{"formula": "orthorhombic La2CdZnTe5", "sg": "Cmc21", "case": "Zn vacancy, in the growth limit that most favours this defect", "xc": "ML-r2SCAN+rVV10 with HSE06 band edges", "remark": "further charges may be stable", "defect formation energy with E_F halfway between the VBM and CBM [eV]": 0.59}
{"formula": "rhombohedral In6Cu2Bi3Se15", "sg": "R3m", "xc": "ML-r2SCAN+rVV10", "ħω_p [eV]": 1.13}
{"formula": "tetragonal Hf3Co2WN3O7", "sg": "I4/mmm", "xc": "ML-r2SCAN+U", "shear elastic modulus [GPa]": 96}
{"formula": "tetragonal ordered MgIn4.5Ga0.5", "sg": "P4/mmm", "xc": "ML-r2SCAN", "bulk resistivity at room temperature [μΩ-cm]": 15.1}